Predictions of a model fitted to DFT for known or invented materials.

We ran ML-r²SCAN+rVV10 on Cs2HfSe3 in C2/m and found that its average electron effective mass is 1.05 m_e.
When amorphous Li–Sn–Te (45 at.% Li, 4 at.% Sn and 51 at.% Te) is calculated with ML-r²SCAN+rVV10 (remark: a learned potential made the glass), the energy of formation from the elements is -0.58 eV per atom.
We ran ML-r²SCAN+rVV10 on amorphous B0.54Si0.35Ti0.11Ox (remark: a learned potential made the glass) and found that its energy of formation from the elements is -2.77 eV per atom.
When Ge7SiO16 in Cmmm is calculated with ML-r²SCAN+rVV10, the bulk modulus is 265 GPa.
When Ho5Cd2Ru5S in Fmmm is calculated with ML-r²SCAN+rVV10, the formation energy per atom is -0.60 eV per atom.
When the (0001) face of HgAs2O6 in P-31m is calculated with ML-r²SCAN+rVV10, the E_surf is 0.87 J/m2.
When amorphous Ge–Si–Se (7 at.% Ge, 27 at.% Si and 66 at.% Se) is calculated with ML-r²SCAN+rVV10 (remark: a learned potential made the glass), the energy of formation from the elements is -0.34 eV per atom.
We ran ML-HSE06 hybrid DFT on Ba3Ta4NbO15 in P4/mbm and found that its estimated band gap is 0.00 eV.
When Co on the Sc site (Co(Sc)) in AuScO2 in R-3m is calculated with ML-r²SCAN with HSE06 band edges (remark: further charges may be stable), the transition level ε(-1/0) measured from the VBM is 0.96 eV.
We ran ML-r2SCAN meta-GGA on a single Ni ↔ Y site swap in Y3NiN4 in Immm (charge: 0) and found that its antisite pair formation energy (nearby sites) is 3.97 eV.
We ran ML-HSE06+SOC on the GaAs–Ge0.90625Si0.09375 heterointerface, pseudomorphic on Si0.5Ge0.5(001) (remark: this method failed a lab check) and found that its conduction band offset E_c(Si0.09375Ge0.90625) − E_c(GaAs) is 0.03 eV.
When ScPd3 in R3m is calculated with ML-r2SCAN meta-GGA, the estimated band gap is 0.00 eV.
When ZrPtAu in Pmma is calculated with ML-r²SCAN+rVV10, the estimated band gap is 0.00 eV.
We ran ML-r²SCAN+rVV10 on RuO2(110)/AlInP2(001) [zincblende (100)], coincidence cell 3 (remark: this method failed a lab check) and found that its work of separation (WoS) is 1.51 J/m2.
We ran ML-r²SCAN+rVV10 on layered perovskite Sr2Nb2O7 in Cmc2_1 and found that its estimated band gap is 3.15 eV.
We ran ML-r2SCAN meta-GGA on V2Co3Ga in C2 and found that its formation energy per atom is -0.17 eV per atom.
When RhPtIr2 in Pmmm is calculated with ML-r2SCAN meta-GGA, the bulk modulus is 326 GPa.
When Ag3TlY4Se2S6 in R-3m is calculated with ML-r2SCAN meta-GGA, the estimated band gap is 1.93 eV.
When amorphous La-Zr-Hf-O-N (cation ratio La:Zr:Hf = 50:31:19, N/(N+O) = 0.47) is calculated with ML-r²SCAN with HSE06's shift (remark: a learned potential made the glass; this method failed a lab check), the estimated Tauc band gap is 3.05 eV.
When Ho on the S site (Ho(S)) in Ca4SeS3 in P2/c (optimal growth conditions for forming the defect) is calculated with ML-r²SCAN+rVV10 with HSE06 band edges (remark: further charges may be stable), the formation energy (E_F = E_g/2) is 1.60 eV.
When the AlAs0.0625P0.8125Sb0.125–Ge0.75Si0.25 heterointerface, pseudomorphic on InP(001) is calculated with ML-HSE06+SOC (remark: this method failed a lab check), the conduction band offset E_c(Si0.25Ge0.75) − E_c(AlAs0.0625P0.8125Sb0.125) is 0.02 eV.
When Mn3V3Ni15Rh43 in Imm2 is calculated with ML-r2SCAN meta-GGA, the formation energy per atom is -0.11 eV per atom.
When amorphous SiAlMgOx (Si:Al:Mg = 76:16:8) is calculated with an ML model of a learned potential, the mass density is 2.29 g/cc.
We ran ML-DD-RSH-CAM on F on the O site (F(O)) in Na2Pa3AgGe3O15 in C2/c (remark: further charges may be stable) and found that its transition level ε(0/+1) measured from the VBM is 4.31 eV.
We ran ML-r2SCAN meta-GGA on a neutral missing N atom (V(N)) in TiTaGaN in P6_3mc (N-rich limit) and found that its formation energy is 3.64 eV.
We ran ML-r2SCAN meta-GGA on Mg2Ag3Ga in Imm2 and found that its intrinsic resistivity at 300 K is 9.1 μΩ-cm.
When amorphous In72Zr28 oxynitride with 49% N is calculated with ML-r²SCAN+rVV10 (remark: a learned potential made the glass), the mass density is 6.40 g/cc.
When Ho on the Al site (Ho(Al)) in Al4SbAs3 in P-43m (optimal growth conditions for forming the defect) is calculated with ML-r²SCAN+rVV10 with HSE06 band edges (remark: further charges may be stable), the formation energy (E_F = E_g/2) is 1.98 eV.
When amorphous Si53K35P9Na3 oxide is calculated with ML-r2SCAN meta-GGA (remark: a learned potential made the glass), the static relative permittivity is 5.70.
When Sr2CoMnO6 in I4/mmm is calculated with ML-HSE06 hybrid DFT, the estimated band gap is 0.00 eV.
We ran ML-r²SCAN, quasi-harmonic to first order on AcFeGe2 in Cmcm and found that its mean linear thermal expansion coefficient at 300 K from r2SCAN is 13.1 ppm/°C.
When Cu3Al(021)/Na2PtO2(001) is calculated with ML-r²SCAN+rVV10 (remark: this method failed a lab check), the work of separation (WoS) is 0.83 J/m2.